# Properties predicted by machine learning for possibly hypothetical materials (not simulated directly)

compound, symmetry, system, functional, C_V [MJ/(m³ K)]
triclinic Au2MgLi4O8, "P-1, no. 2", 300 K, ML-r2SCAN meta-GGA, 3.06
orthorhombic CrNdS3, "Pnma, no. 62", 300 K, ML-r2SCAN meta-GGA, 1.93
tetragonal PtSi2AlS4, "I-42m, no. 121", 300 K, ML-r2SCAN meta-GGA, 1.69
rhombohedral Y2ZnF8, "R-3m, no. 166", 300 K, ML-r2SCAN meta-GGA, 2.80
trigonal Mg3CaTe4, "P-3m1, no. 164", 300 K, ML-r2SCAN+rVV10, 1.35
cubic Sr2GeTiO6, "Fm-3m, no. 225", 300 K, ML-r2SCAN+U, 2.85
trigonal TiSc2Ag2Se6, "P-31m, no. 162", 300 K, ML-r2SCAN meta-GGA, 1.77
cubic Cr4MnMgO8, "F-43m, no. 216", 300 K, ML-r2SCAN+U, 2.81